Estimates, from a fitted model

# ML-estimated mean atomic volume [Å³ per atom]; ML-estimated polycrystalline bulk modulus [GPa]; ML-estimated formation enthalpy [eV/atom]; ML-estimated melting point [K]; ML-estimated Debye θ [K]
WB2O2F4: 14.00, 20.6, -2.5, 690, 232
Te6Cl2Se1.1O9.9: 17.32, 38.5, -1.0, 849, 219
Cs2Hg3H2Cl8O: 26.5, 17.0, -1.1, 510, 115
B6Ca2CuO12: 10.05, 85, -2.7, 1392, 575
GdCr2N20: 15.04, 25.1, 0.35, 627, 297
La2Se5O13: 15.29, 43.8, -1.8, 979, 266
H4C5NIBrCl: 16.17, 10.0, -0.05, 492, 169
Yb21Fe8Bi7C12: 19.84, 74, -0.48, 1392, 207
CsSmF5: 18.15, 27.5, -3.5, 822, 204
BaH6Se2S8: 19.08, 14.1, -0.40, 443, 191
NaP2FeH2O6 (No. 122): 11.80, 47.6, -1.9, 851, 424
Rb3FeW4O15: 15.20, 68, -2.2, 1211, 280
Os0.6V0.4Sb: 18.93, 123, -0.14, 1579, 234
NdH3Cr2O9: 12.37, 47.4, -1.9, 859, 323
Ba2GaFeH2Br7: 27.6, 21.1, -1.5, 686, 152
Ba2MgSi2S6O: 24.3, 46.4, -1.9, 1394, 279
Sr2DyIrO6: 13.70, 156, -2.6, 2169, 396
KGd2CuS4: 23.2, 57, -1.9, 1550, 269
HgBi2Te4: 32.8, 35.8, -0.19, 818, 144
HgBC4O4: 14.53, 22.2, -0.80, 705, 229
Mn2AlNiPO3: 11.49, 130, -1.9, 1666, 455
Sm3BO6: 13.43, 149, -3.6, 2224, 404
Eu2Al: 33.0, 24.6, -0.32, 1044, 177
K2NaYF6: 16.41, 38.1, -3.6, 1247, 346
Nd2Ga7Ru15 (No. 221): 15.26, 198, -0.26, 1788, 321
Bi6As9Te4Se10O20F65: 15.63, 20.5, -1.9, 568, 205
Na2InIO5: 14.32, 55, -1.4, 1133, 322
FeH8Br2O4 (No. 14): 11.56, 23.4, -1.0, 512, 276
Dy4Zr12Ni (No. 229): 24.4, 71, -0.12, 1392, 208
Gd4Ti(TeO)4: 22.0, 52, -2.6, 1756, 231
HfInPt: 19.03, 163, -0.9, 1851, 247
BH5C5PFO2: 11.26, 11.1, -0.59, 472, 282